Approximate values: calculated results with some random noise added.

Within the approximate r2SCAN meta-GGA approximation, the energy to transfer the dopant from the In0.5Ga0.5As interior to the interface for Sn in place of Ga or In at the interface of In0.5Ga0.5As on InP(001) (1.43×10¹⁴ per cm²) takes the value about 0.06 eV.
With approximate r2SCAN meta-GGA, the intergranular segregation free energy for Sc in Cu at 850 K is about -0.55 eV.
Density functional theory with approximate HSE06 hybrid DFT puts the binding energy Eb (neutral pair from neutral constituents, positive if bound) for hydrogen at an interstitial site next to silicon-site scandium (H_i–Sc_Si) in 4H-silicon carbide at about 3.12 eV.
The approximate r2SCAN meta-GGA functional places the diffusion activation energy Q for vacancy-assisted diffusion of substitutional niobium on aluminum sites in aluminum at 3.01 eV.
Approximate HSE06 hybrid DFT predicts the binding energy Eb (EF = Ev + Eg/2, positive if bound) for an oxygen monovacancy next to lanthanum-site zirconium (V_O–Zr_La) in hexagonal lanthana (P-3m1, No. 164) to be 0.3 eV.
Our approximate HSE06 hybrid DFT estimate of the binding energy Eb (F_O^1+ + Ge_In^1+ -> (F_O–Ge_In)^2+, positive if bound) for indium-site germanium next to oxygen-site fluorine (Ge_In–F_O) in bixbyite indium(III) oxide (Ia-3, No. 206) is -0.79 eV.
In the approximate r2SCAN meta-GGA description of oxygen-site nitrogen next to aluminum-site magnesium (N_O–Mg_Al) in α-aluminum oxide (remark: Mg_Al–N_O(+4) can rearrange into a lower defect; Mg_Al–N_O(+4) may not be converged), the charge-state transition level (4+/3+) referenced to the VBM is -0.66 eV.
